crystalline Ta3Lu on amorphous HfO2 by ML-DFT (r2SCAN) (remark: a learned potential made the glass) -> unrelaxed work of adhesion 3.8 J/m^2
Ti3Ca deposited on a-Al2O3 by ML-DFT (r2SCAN) (remark: a learned potential made the glass) -> unrelaxed work of adhesion 2.9 J/m^2
crystalline W3ZrC4 deposited on a-Al2O3 by ML-DFT (r2SCAN) (remark: a learned potential made the glass) -> unrelaxed work of adhesion 1.3 J/m^2
YV deposited on a-SiO2 by ML-DFT (r2SCAN) (remark: a learned potential made the glass) -> unrelaxed work of adhesion 3.0 J/m^2
crystalline Ta3HfC4 on amorphous HfO2 by ML-DFT (r2SCAN) (remark: a learned potential made the glass) -> unrelaxed work of adhesion 2.0 J/m^2
crystalline Ni3Mo on amorphous Al2O3 with 2 O/nm² between them by ML-DFT (r2SCAN) (remark: a learned potential made the glass) -> unrelaxed work of adhesion 2.1 J/m^2
Ag3Ta on amorphous SiO2 by ML-DFT (r2SCAN) (remark: a learned potential made the glass) -> unrelaxed work of adhesion 0.2 J/m^2
crystalline Lu on amorphous Al2O3 with 4.5 O/nm² between them by ML-DFT (r2SCAN) (remark: a learned potential made the glass) -> unrelaxed work of adhesion 4.3 J/m^2
Re3Al deposited on a-ZrO2 by ML-DFT (r2SCAN) (remark: a learned potential made the glass) -> unrelaxed work of adhesion 2.7 J/m^2
crystalline Ti3MoN4 deposited on a-Al2O3, with 7 O/nm² at the interface by ML-DFT (r2SCAN) (remark: a learned potential made the glass) -> unrelaxed work of adhesion 3.7 J/m^2
Ta3Ru deposited on a-HfO2, with 4.5 O/nm² at the interface by ML-DFT (r2SCAN) (remark: a learned potential made the glass) -> unrelaxed work of adhesion 3.5 J/m^2
CuNi deposited on a-ZrO2 by ML-DFT (r2SCAN) (remark: a learned potential made the glass) -> unrelaxed work of adhesion 1.5 J/m^2
largely disordered Zn3Zr deposited on a-ZrO2 by ML-DFT (r2SCAN) (remark: a learned potential made the glass) -> unrelaxed work of adhesion 2.7 J/m^2
AuCu deposited on a-HfO2 by ML-DFT (r2SCAN) (remark: a learned potential made the glass) -> unrelaxed work of adhesion 0.9 J/m^2
AuLa deposited on a-HfO2 by ML-DFT (r2SCAN) (remark: a learned potential made the glass) -> unrelaxed work of adhesion 2.7 J/m^2
Sr3La deposited on a-Al2O3 by ML-DFT (r2SCAN) (remark: a learned potential made the glass) -> unrelaxed work of adhesion 2.8 J/m^2